Estimates, from a fitted model

Columns: ML-estimated lattice constant a [nm]; ML-estimated highest phonon frequency [cm⁻¹]
La$_{2}$PtHgO$_{6}$ (R$\bar{3}$, rhombohedral) 0.679 650
GdRhC$_{2}$ (P4$_{1}$, tetragonal) 0.4068 1100
NdTiPb (P4/nmm, tetragonal) 0.4457 200
CeGa$_{3}$Ag (I4mm, tetragonal) 0.4345 230
YbCuSn (P6$_{3}$mc, hexagonal) 0.4631 190
R-3 Ba3Al2V6H6O18 0.5898 1700
Im-3 BaAl2Sb10Co4 0.956 320
BaAgZnPt$_{2}$ (P$\bar{3}$m1, trigonal) 0.5432 190
P63mc Al0.8B0.2N 0.4026 990
NaEuO$_{2}$ (R$\bar{3}$m, rhombohedral) 0.3576 460
Ca$_{2}$F$_{6}$Fe (Fm$\bar{3}$m, cubic) 0.634 490
Fm-3m Pd7Co 0.5198 230
GeSnFeSe (F$\bar{4}$3m, cubic) 0.4625 270
Ca$_{2}$P$_{0.4}$BrN$_{0.6}$ (R$\bar{3}$m, rhombohedral) 0.4087 420
P-3m1 TbNi3H6Cl3O6 0.6157 2500
CaO$_{2}$ (I4/mmm, tetragonal) 0.3534 910
cubic CuVZrS4 (#227) 1.033 390
P4/mbm BaY2PdSe5 0.935 240
R32 EuAl3(BS3)4 1.181 910
Fe$_{20}$Sn$_{3}$B$_{6}$ (Fm$\bar{3}$m, cubic) 0.797 620
Rb$_{4}$SeCl$_{6}$ (R$\bar{3}$c, rhombohedral) 1.098 270
Sr$_{2}$Co$_{0.54}$Ta$_{0.46}$O$_{4}$ (I4/mmm, tetragonal) 0.4612 710
KB$_{2}$As$_{3}$O$_{11}$ (Pn$\bar{3}$, cubic) 0.844 1200
P-3m1 DyYbTlC 0.3890 420
Ho$_{3}$GaN (Pm$\bar{3}$m, cubic) 0.4661 380
CaAl$_{2}$P$_{2}$ (P6$_{3}$/mmc, hexagonal) 0.3926 440
P4/mbm Pb2CBr1.7Cl0.3O3 0.826 1500
I4/mmm GdSi2Os2 0.4081 430
P63mc Co2Mo3S8 0.5639 460
Co$_{3.2}$Ni$_{0.8}$MnGe$_{3}$ (P6$_{3}$/mmc, hexagonal) 0.4461 340
Y$_{6}$SO$_{12}$ (R$\bar{3}$, rhombohedral) 0.981 910
TbB$_{0.3}$Si$_{0.7}$Pd$_{3}$ (Pm$\bar{3}$m, cubic) 0.4740 430